Estimates, from a fitted model

compound | ML-estimated static relative permittivity
Ba2YbTa0.6Nb0.4Ce0.018O6.036: 32.1
K3TlBr4: 8.0
Sm2Nb2Bi2O11: 40.6
cubic NF (Fm-3m): 2.95
Ba2Mg0.95Zn0.05TeO6: 13.4
K2Co2Te3O9: 9.2
Mn2FeI6: 7.1
La0.66Ca0.34CdO3: 20.8
Ba5Ta2V2O15: 16.8
Fe2O5Yb: 20.5
Li2TiMgS4: 24.1
SBr4: 5.6
PrLuTe3O9: 17.8
Ca7Eu3Ta3SnO21: 24.8
K4BaSi3O9: 7.5
GeCl: 10.3